a-Al$_{18}$Ga$_{15}$S$_{67}$ was studied in ML-r²SCAN with HSE06's shift (remark: a learned potential made the glass; this method failed a lab check), where its predicted Tauc gap equals 2.8 eV.
Within ML-HSE06 + spin-orbit coupling, the In$_{0.625}$Al$_{0.375}$As$_{0.5625}$P$_{0.4375}$/GaSb$_{0.5}$As$_{0.5}$ heterojunction on a (001) InP substrate (remark: this method failed a lab check) is found to have an electron barrier from the first layer into the second of -0.1 eV.
cubic lanthanum gallium chromium oxide (La$_{3}$Ga$_{3}$Cr$_{2}$O$_{12}$) in Ia$\bar{3}$d was studied in ML-r²SCAN+U, where its formation energy equals -2.9 eV per atom.
Within ML-r²SCAN, RbNbSe2 in P-6m2 is found to have a predicted band gap of 0.7 eV.
Within ML-r²SCAN with HSE06 band edges, K on Ba's site in BaGa4O7 in Pmn21 (in the growth that favours it most) (remark: further charges may be stable) is found to have a formation energy with Fermi level in mid gap of 0.9 eV.
a-Ge$_{29}$Sb$_{30}$Te$_{20}$Se$_{21}$ was studied in ML-r²SCAN+rVV10 (remark: a learned potential made the glass), where its density equals 5.5 g/cm³.
Within ML-r²SCAN+rVV10, monoclinic LaBa$_{4}$Sb$_{2}$As$_{3}$Se$_{10}$ in P2$_{1}$/m is found to have a formation energy of -1.4 eV per atom.
FeMoB2 in I-4m2 was studied in ML-r²SCAN, where its plasma frequency equals 4.3 eV.
an amorphous SiO$_{2}$–HfO$_{2}$ dielectric stack whose terbium oxide interlayer contains 10.9×10¹⁴ cations per square centimetre was studied in ML-r²SCAN (remark: a learned potential made the glass; this method failed a lab check; the HfO2 is largely crystalline), where its threshold shift equals -0.41 V.
the In$_{0.25}$Ga$_{0.75}$As$_{0.75}$Sb$_{0.25}$/In$_{0.375}$Ga$_{0.625}$As$_{0.0625}$P$_{0.9375}$ heterojunction on a (001) GaAs substrate was studied in ML-HSE06 + spin-orbit coupling (remark: this method failed a lab check), where its hole barrier from the first layer into the second equals 0.9 eV.
Within ML-r²SCAN, Mg3IrHf2In3 in P-62m is found to have a plasma frequency of 3.4 eV.
Within ML-r²SCAN with HSE06 band edges, the interface between PtPb$_{4}$ and ZnO(10$\bar{1}$0) (remark: this method failed a lab check) is found to have an electron barrier of 0.0 eV.
Within an ML model of the study of a defect (r²SCAN, against HSE06's band edges), Sc$_\text{i}$ in orthorhombic thulium gallium oxide (Tm$_{3}$GaO$_{6}$) in Cmc2$_{1}$ (remark: further charges may be stable) is found to have a defect's formation energy in mid-gap, under the growth that favours it of 3.5 eV.
cubic intermetallic CaLaAu$_{2}$ in Fm$\bar{3}$m was studied in ML-r²SCAN, where its shear modulus equals 21 GPa.
N$_\text{O}$ in monoclinic strontium molybdenum oxide (SrMoO$_{4}$) in P2$_{1}$/c (Δμ at the growth limit of lowest defect ΔH$_{f}$) was studied in ML-r²SCAN with HSE06 band edges (remark: further charges may be stable), where its formation energy with Fermi level in mid gap equals 2.5 eV.
a Ga(010) coating on Al-ended Nb$_{2}$AlC(0001) (211 MAX structure) was studied in ML-r²SCAN+rVV10 (remark: this method failed a lab check), where its work of separation equals 2.4 J/m².
Within ML-r²SCAN, rhombohedral vanadium antimonide (V$_{3}$Sb$_{2}$) in R$\bar{3}$m is found to have a predicted band gap of 0.0 eV.
Within ML-HSE06, amorphous 83SiO$_{2}$-6.4Sc$_{2}$O$_{3}$-10.6TiO$_{2}$ (mol%) (remark: a learned potential made the glass) is found to have a predicted gap with tail states of 5.0 eV.
Within ML-r²SCAN, monoclinic OsBi$_{2}$Mg$_{4}$Tb$_{3}$O$_{15}$ in P2$_{1}$ (remark: without LO-TO splitting) is found to have a highest zone-center phonon of 708 cm⁻¹.
CoPt(001) [P4/mmm]/FeAs$_{2}$(101) [Pnnm] was studied in ML-r²SCAN+rVV10 (remark: this method failed a lab check), where its work of separation equals 3.6 J/m².
Within ML-r²SCAN, a-Si$_{0.64}$Y$_{0.16}$Al$_{0.13}$Ti$_{0.07}$O$_{1.719}$N$_{0.09}$ (remark: a learned potential made the glass) is found to have a predicted gap with tail states of 3.1 eV.
a Cu$_{3}$Sn(100) [Pmmn]/SrMg$_{2}$N$_{2}$(0001) [P$\bar{3}$m1] Schottky contact was studied in ML-r²SCAN+rVV10 with HSE06 band edges (remark: this method failed a lab check), where its electron barrier equals 1.9 eV.
Within ML-r²SCAN, orthorhombic radium copper oxide (Ra$_{2}$CuO$_{3}$) in Imm2 (at T = 300 K) is found to have an isotopically pure lattice thermal conductivity of 4 W/(m K).
P$_\text{i}$ in orthorhombic Ga$_{7}$Al$_{14}$Si$_{4}$Ge$_{2}$P$_{21}$ in Cmcm was studied in an ML model of the study of a defect (r²SCAN+rVV10, against HSE06's band edges) (remark: further charges may be stable), where its defect's formation energy in mid-gap, under the growth that favours it equals 2.8 eV.
Within ML-r²SCAN, a neutral Ga vacancy in Ga5Al2 in C2/c (Ga-rich) is found to have a formation energy of 0.1 eV.
orthorhombic SnOS in Pnma was studied in ML-r²SCAN+rVV10, where its predicted band gap equals 1.4 eV.
Within ML-r²SCAN+rVV10 with HSE06 band edges, single-layer PtS$_{2}$ contacted by NbSe$_{2}$ (remark: this method failed a lab check) is found to have an electron barrier of 1.4 eV.
the (201) cubic intermetallic Nb$_{4}$V$_{2}$ZnGa surface in Pm$\bar{3}$ was studied in ML-PBEsol, where its work function equals 4.1 eV.
Within ML-HSE06 + spin-orbit coupling, Si0.71875Ge0.28125/Si0.0625Ge0.9375 on Ge(110) (remark: this method failed a lab check) is found to have a hole barrier from the first layer into the second of -0.4 eV.
Within ML-r²SCAN, the (11-23) surface of Nb3InN in R-3 is found to have a work function of 4.2 eV.
amorphous Mo72W28 oxide was studied in ML-r²SCAN+rVV10 (remark: a learned potential made the glass), where its density equals 4.8 g/cm³.
Within ML-r²SCAN+rVV10, MnTa3Se6 in P63/mcm is found to have a predicted band gap of 0.0 eV.